Estimates from a network trained on simulations for materials that may not exist (not first-principles results):

[ML-DFT-r2SCAN] Sc4GaO3 (#194): imaginary permittivity ε″ at 633 nm = 13.3
[ML-r2SCAN+rVV10 and r2SCAN] SrLaPTe (#160): largest ωLO among the polar modes = 269 cm^-1
[ML-DFT-r2SCAN] NaBeP (#129), evaluated at temperature T = 300 K: κL along c = 3.8 W/m-K
[ML-r2SCAN+U shifted to the HSE06 gap] Mn3W(AsO4)6 (#146): birefringence Δn at long wavelengths = 0.0117
[ML-DFT-r2SCAN] YBO3 (#15): phonon cut-off frequency ν_max = 1235 cm^-1
[ML-DFT-r2SCAN] NaBa3SiS3 (#217): mh* (DOS) = 5.7 m_0
[ML-DFT-r2SCAN] KVO(SO4)2 (#19): electron DOS effective mass = 8.4 m_0
[ML-r2SCAN and HSE06] Tl3Cd3Cu7Si3Ge2S18 (#2): index of refraction = 2.52
[ML-r2SCAN+rVV10] Na4HgP2 (#166), evaluated at temperature T = 300 K: thermal diffusivity of the lattice = 1.58 mm²/s
[ML-DFT-r2SCAN] Ag6Zn5Co (Immm): perceptual lightness L* = 88.0
[ML-DFT-HSE06] Al2ZnCdI2O12 (#1): estimated direct band gap = 3.52 eV
[ML-r2SCAN with HSE06 band edges] MgBe3O4 (#215), substitutional lithium impurity at the beryllium site (remark: further charges may be stable): acceptor level (0/−) below Ec = 5.92 eV
[ML-DFT-r2SCAN] KOs(PO4)2 (#147): maximum spin moment within an atomic sphere = 1.34 μ_B
[ML-DFT-r2SCAN] Sc4Ta2Si3C3 (#99): estimated SOC-corrected band gap = 0.00 eV
[ML-DFT-r2SCAN] Mg9In2Ni4Au26 (#26): Im ε_inter at ħω = 1.25 eV = 30.5
[ML-r2SCAN+rVV10] C4H4PdN3O3 (Pnma): estimated direct-gap volume deformation potential aV = 0.97 eV